Machine-learning estimates, not calculations

## film of hexagonal WC(10-10) on tetragonal FePt(101)
ML-predicted r2SCAN+rVV10 results
work of separation: 3.78 J/m²

## P-31m Ta2N(11-2-1) on P42/mnm GeO2(100)
ML-predicted r2SCAN+rVV10 results
remark: this method failed a lab check: work of separation
work of separation: 3.33 J/m²

## film of tetragonal NbAs(001) on hexagonal MoP(10-11)
ML-predicted r2SCAN+rVV10 results
work of separation: 4.52 J/m²

## film of orthorhombic Ta3S2(010) on orthorhombic La3TaO7(001)
ML-predicted r2SCAN+rVV10 results
remark: this method failed a lab check: work of separation
work of separation: 0.69 J/m²

## film of cubic CoSi2(110) on monoclinic Pt5Se4(001)
ML-predicted r2SCAN+rVV10 results
work of separation: 1.99 J/m²

## film of zinc-blende AgI(110) on high-temperature hexagonal BaAl2O4(0001)
ML-predicted r2SCAN+rVV10 results
work of separation: 0.52 J/m²

## film of cubic Pd13Te3(111) on hexagonal Mg(10-10)
ML-predicted r2SCAN+rVV10 results
work of separation: 3.22 J/m²

## P42/mnm IrO2(100) on Pnma LaFeO3(100)
ML-predicted r2SCAN+rVV10 results
remark: this method failed a lab check: work of separation
work of separation: 3.22 J/m²

## Cmc21 ZrGeTe4(010) on F-43m Li2AgSb(110)
ML-predicted r2SCAN+rVV10 results
work of separation: 0.51 J/m²

## film of hexagonal ScB2(0001) on L12-ordered CuAu3(111)
ML-predicted r2SCAN+rVV10 results
work of separation: 3.62 J/m²

## Pnma BaI2(100) on Fm-3m MgS(100)
ML-predicted r2SCAN+rVV10 results
work of separation: 0.24 J/m²

## film of rhombohedral TlErS2(0001) on orthorhombic La3TaO7(110)
ML-predicted r2SCAN+rVV10 results
work of separation: 0.57 J/m²